Machine-learning estimates, not calculations

Task: estimate the ML-HSE06 result for Sn on Al's site next to interstitial O in wurtzite AlN in P63mc (remark: shallow levels aren't counted).
Answer: trap level Et − Ev (-/3-) 5.3 eV

Task: estimate the ML-HSE06 result for the N-P pair (N_i–P_Ge) in zinc-blende Si0.5Ge0.5 (modeled as an ordered alloy).
Answer: binding energy Eb (energy released on pairing) for neutral pair from neutral constituents 1.45 eV

Q: What does ML-estimated r²SCAN give for V_O-mediated Se_O diffusion in corundum Al2O3 in R-3c (+2 charge state)?
A: The migration barrier is 2.67 eV.

Task: estimate the ML-estimated HSE06 result for the Na-W pair (Na_i–W_In) in bixbyite In2O3 in Ia-3 (remark: shallow levels aren't counted).
Answer: trap level Et − Ev (4+/3+) 2.23 eV

Q: What does ML-predicted HSE06 give for the Cu-Au pair (Cu_i–Au_Si) in diamond cubic Si?
A: The binding energy Eb (energy released on pairing) for neutral pair from neutral constituents is 1.22 eV.

Q: What does surrogate HSE06 give for diffusion of interstitial Sn in zinc-blende GaP in F-43m (neutral)?
A: The migration barrier is 0.91 eV.

Q: What does ML-HSE06 give for As on O's site next to La on Zr's site in HfZrO4 in Pc (an ordered alloy)?
A: The binding energy Eb (energy released on pairing) for neutral pair from neutral constituents is 2.42 eV.

Task: estimate the ML-predicted HSE06 result for the Y-Fe pair (YGa–FeGa) in wurtzite GaN in P63mc.
Answer: binding energy Eb (energy released on pairing) for Fermi level at the valence band maximum 0.13 eV

Task: estimate the surrogate HSE06 result for the N-Cu pair (NO–CuHf) in monoclinic HfO2 (remark: shallow levels aren't counted).
Answer: trap level Et − Ev (+/0) 2.22 eV

Q: What does surrogate r²SCAN give for diffusion of interstitial Mo in zircon-type HfSiO4 in I41/amd (+1 charge state)?
A: The migration barrier is 1.02 eV.

Q: What does ML-r²SCAN give for diffusion of interstitial Sn in rhombohedral YOF in R-3m (+4 charge state)?
A: The migration barrier is 2.63 eV.

Task: estimate the ML-predicted HSE06 result for the vacancy-C pair (VZr–CO) in monoclinic ZrO2 in P21/c.
Answer: binding energy Eb (energy released on pairing) for Fermi level at the host's own trapped hole's level 2.64 eV